ML-RPBE gives the (110) surface of MgZr2Ni12Ag2 [Fm-3m] a DFT (RPBE) adsorption energy for N* of -0.94 eV.